Estimates from a network trained on simulations for real and hypothetical materials.

When the interface of β-Al0.75Ga1.25O3 with β-Al1.25Ga0.75O3 on β-Al0.75In0.25GaO3(−201) is calculated with an ML model of a dielectric-dependent hybrid+SOC (remark: this method failed a lab check), the band offset CBM(β-Al1.25Ga0.75O3) − CBM(β-Al0.75Ga1.25O3) is 0.45 eV.
We ran ML-DFT-r2SCAN on PdInSn (F-43m) and found that its intraband plasma frequency is 7.23 eV.
We ran ML-DFT-HSE06 on CaEuI4 (P2/m) and found that its estimated E_gap is 3.16 eV.
When Rb4GdMnSbTe7 (I-43m) is calculated with ML-r2SCAN+rVV10, the effective mass of a hole (m*_h) is 1.46 m₀.